Within ML-DFT (r2SCAN), CaSe2O5 (calcium diselenite) (Pbcn) is found to have a static dielectric constant κ of 7.9.
La2Si3O9 (C2/m) was studied in ML-r²SCANh, where its static dielectric constant κ equals 11.8.
Within ML-r²SCAN with hybrid band edges, amorphous Y2O3 on Ge (remark: a learned potential made the glass; this method failed a lab check) is found to have a conduction band discontinuity ΔEc (positive if higher in Y2O3) of 2.40 eV.
amorphous P82N9Hf6Si3 oxide was studied in ML-r²SCAN+rVV10 (remark: a learned potential made the glass), where its energy of formation ΔEf equals -2.30 eV atom⁻¹.
LaNbTiO6 (P2_1) was studied in ML-r²SCAN, with HSE06's ε∞, where its static dielectric constant κ equals 51.8.
the β-Al1.25In0.5Ga0.25O3/β-Al1.25In0.25Ga0.5O3 heterojunction, (010) orientation, at the in-plane lattice constant of β-Al0.25Ga1.75O3 was studied in an ML model of a dielectric-dependent hybrid+SOC (remark: this method failed a lab check), where its conduction band discontinuity ΔEc (positive if higher in β-Al1.25In0.25Ga0.5O3) equals 0.38 eV.
a bilayer of Nb3Te2 was studied in ML-r²SCAN+rVV10 (remark: this method failed a lab check), where its work of adhesion equals 0.446 J/m².
Within ML-DFT (r2SCAN), ScY6SmSeS11(201) surface (Pna2_1) is found to have a surface energy σ of 0.78 J/m².
NbPt2/ZnO(0001) was studied in ML-DFT (r2SCAN), where its interfacial energy equals 0.57 J/m².
Within ML-hybrid DFT (HSE06), Sb on Ge's site in Ge7Si9 (Pm) (remark: further charges may be stable) is found to have a trap level Et − Ev (-/0) of 1.19 eV.
Within ML-DFT (r2SCAN), a-P–Zr–O–N (24 at.% P, 10.8 at.% Zr, 32.6 at.% O and 32.6 at.% N) (remark: a learned potential made the glass) is found to have an εs of 11.6.
Ca2Ni4GaSi3 (P-4m2) was studied in ML-DFT (r2SCAN), where its ΔEf equals -0.60 eV atom⁻¹.
Within ML-DFT (r2SCAN), Al3Mn3HfPr6 (P-6m2) (remark: 4f levels left out) is found to have an estimated band gap Eg of 0.00 eV.
Ca4In(SH)S5 (P-3m1) was studied in ML-DD-r²SCANH with spin-orbit coupling, where its estimated band gap Eg equals 2.98 eV.
Ti4Sr4Ba2Si3O20 (P4mm) was studied in ML-r²SCAN and PBEsol+U, where its high-frequency dielectric constant ε∞ equals 4.77.
BeZnSi3P3 (C2/m) was studied in ML-DFT (r2SCAN), where its rigidity modulus equals 55 GPa.
Within ML-r²SCAN+rVV10 with HSE06 band edges, monolayer GaS on ZrSiTe (remark: this method failed a lab check) is found to have a barrier height ΦBn of 1.33 eV.
Ba0.5Sr0.5TiO3/KNbO3 on Ba0.5Ca0.5HfO3(001) was studied in an ML model of a dielectric-dependent hybrid+SOC (remark: this method failed a lab check), where its conduction band discontinuity ΔEc (positive if higher in KNbO3) equals -0.45 eV.
Hf2SiAs3(001) surface (P-4m2) was studied in ML-RPBE, where its RPBE ΔE_ads(*H) equals -0.33 eV.
VNbF6 (P-1) was studied in ML-r²SCAN+U and HSE06, where its static dielectric constant κ equals 5.69.
Within ML-r²SCAN+rVV10, V(110) on top of Nb-ended Nb2AlC(0001) (remark: this method failed a lab check) is found to have an interfacial work of separation of 5.08 J/m².
Within ML-hybrid DFT (HSE06), Mg2AsO4F (C2/c) is found to have an estimated band gap Eg of 6.13 eV.
Within ML-hybrid DFT (HSE06), the (201) surface of Na3InSb2 (P21/c) (from the bulk band edges) is found to have an ionisation energy of 3.63 eV.
Within an ML model of a learned potential, a-Mg–Al–Ga–O (22.7 at.% Mg, 15.1 at.% Al, 6.7 at.% Ga and 55.5 at.% O) is found to have a ρ of 3.13 g/cm³.
Within ML-DFT (r2SCAN), the La impurity in Ti at T = 750 K is found to have a free energy of grain boundary segregation of -0.42 eV.
LaCu2Sr3 (P-3m1) was studied in ML-DFT (r2SCAN), where its plasma frequency equals 2.48 eV.
Cu4BaGe2(010) surface (Cmmm) was studied in ML-DFT (r2SCAN), where its surface energy σ equals 0.75 J/m².
TlHI2 (R-3m) was studied in ML-r²SCANh, where its high-frequency dielectric constant ε∞ equals 4.72.
Within ML-r²SCAN+rVV10, a-GaCTeS (atomic ratio Ga:C:Te:S = 4:10:63:23) (remark: a learned potential made the glass) is found to have an energy of formation ΔEf of 0.00 eV atom⁻¹.
AlGaN2(010) (Pmc2_1) [wurtzite (10-10)] grown on CaO2H2(0001) (P-3m1) was studied in ML-r²SCAN+rVV10 (remark: this method failed a lab check), where its interfacial work of separation equals 0.99 J/m².
Within an ML model of the study of a defect (r²SCAN, against HSE06's band edges), interstitial H in CaTiO3 (Pnma) (remark: further charges may be stable) is found to have a formation energy of the defect with the Fermi level at mid-gap, under growth conditions that favour it of 0.11 eV.
Within ML-DFT (r2SCAN), NiCu2Sc4 (C2/m) is found to have a rigidity modulus of 29.1 GPa.